# Estimates from a network trained on simulations for materials that may not exist (not simulated directly)

When rhombohedral Ga₅La₁₅Ca₆P₁₈C₄ in R3̄m, #166 is calculated with ML-r2SCAN+rVV10, the states at Fermi level is 0.162 per eV per atom. We ran ML-r2SCAN on tetragonal Zn₆PdFe in P4/mmm, #123 and found that its reflectance (650 nm) is 61.1 %. We ran ML-r2SCAN+rVV10 on rhombohedral BiSbTe₂S in R3m, #160 and found that its highest phonon frequency is 230 cm-1. When monoclinic C₄H₇BrClNS₂ in Cc, #9 is calculated with ML-HSE06, the estimated least direct gap with spin-orbit coupling is 3.96 eV. We ran ML-r2SCAN on Ca2Y4Al8CrIn2Cu7 in P3m1 and found that its least unscreened plasma energy over polarisations is 1.77 eV. When orthorhombic Ba₂Sb₂O₅ in Ima2, #46 is calculated with ML-r2SCAN+rVV10 shifted to the HSE06 gap, the onset of direct absorption at 1 per μm is 2.13 eV. We ran ML-r2SCAN+rVV10 shifted to the HSE06 gap on triclinic C₁₄H₁₅FGd₄O₄ in P1̄, #2 and found that its direct absorption at 589 nm is 0.0 per μm. We ran ML-r2SCAN+SOC on triclinic C₁₄H₁₀N₂BaPd₄S₄ in P1̄, #2 and found that its valence spin splitting coefficient α is 0.0000 eV Å. We ran ML-r2SCAN+rVV10 on orthorhombic Ca₆As₃F in Cmc2₁, #36 and found that its rms Fermi velocity is 2.53 ×10⁵ m/s. When monoclinic In₅Zn₃Zr₃Mg₂La₄ in Pm, #6 is calculated with ML-r2SCAN, the interband ε2 (2 eV) is 22.4. When orthorhombic WMo₄In₂Sr₄O₁₃ in Imm2, #44 is calculated with ML-r2SCAN, the spin polarisation at Fermi level is -2 %. When orthorhombic Rh₁₄Co₇Al₆Sc₆La₃ in Cmc2₁, #36 is calculated with ML-r2SCAN, the net magnetic moment is 0.175 μB per atom. When ZnIn₂Te₄ (001) covered by Ti₅Si₄ (001), lattice match 2 is calculated with ML-r2SCAN+rVV10, the shortest distance across is 2.54 Å. We ran ML-r2SCAN on orthorhombic Mg₅As in Cmmm, #65 and found that its rms Fermi velocity is 8.7 ×10⁵ m/s. When monoclinic AgZn₃NaF₈ in C2/m, #12 is calculated with ML-r2SCAN, the strongest infrared line is 307 cm-1. When tetragonal Co₆Fe₉MnF₃₃ in P4/mbm, #127 is calculated with ML-r2SCAN+U, the elastic constant (C33) is 196 GPa. When Mn2SnBi in P4mm is calculated with ML-r2SCAN+rVV10, the interband ε2 (5 eV) is 7.77. When the (010) face of orthorhombic Ga₄RhCa in Cmcm, #63 is calculated with ML-r2SCAN, the tensile surface stress averaged over directions is 0.36 N/m. When Ta4O5 in P42/nmc is calculated with ML-r2SCAN, the elastic constant (C11) is 508 GPa. When ScTi4Ni5 in Pm is calculated with ML-r2SCAN, the density is 6.28 g/cm³. We ran ML-r2SCAN on hexagonal Zr₄SnC₂H in P6̄m2, #187 and found that its interband ε2 (1.25 eV) is 24.7. When monoclinic ZnZrO₃ in P2₁/m, #11 is calculated with ML-r2SCAN+SOC, the valence spin splitting coefficient α is 0.0000 eV Å. When Na6ZnGe2 in C2/m is calculated with ML-r2SCAN, the r2SCAN gap without the coupling is 0.18 eV. We ran ML-r2SCAN+U and HSE06 on Rb2NaNiF6 in I4/mmm and found that its reflectance below the gap is 0.0422. We ran ML-r2SCAN+rVV10 shifted to the HSE06 gap on B6H20N4Si in P-1 and found that its birefringence at long wavelengths is 0.060. We ran ML-r2SCAN+rVV10 on TlAg2KCl6 in R3 and found that its electron mass (in the ab plane) is 0.52 m_e. When tetragonal GaPtSi₄ in I4₁/amd, #141 is calculated with ML-r2SCAN, the permittivity at 633 nm (ε1) is 6.0. When orthorhombic Al₁₁Zn₃ in Immm, #71 is calculated with ML-r2SCAN, the least unscreened plasma energy over polarisations is 8.59 eV. When monoclinic AgBaF₄ in C2/m, #12 is calculated with ML-r2SCAN, the zero point energy is 37.1 meV/atom. We ran ML-r2SCAN+rVV10 on a neutral Te vacancy in Mg4TeSe3 in R3m (Te-rich) and found that its change of net moment is 0.00 μB. When triclinic C₄H₁₆As₁₀O₆S in P1̄, #2 is calculated with ML-r2SCAN+SOC, the conduction spin splitting coefficient α is 0.0000 eV Å. We ran ML-r2SCAN on monoclinic La₅Y₇Zn₃Sb₄Pd in C2/m, #12 and found that its reflectance (650 nm) is 46.6 %.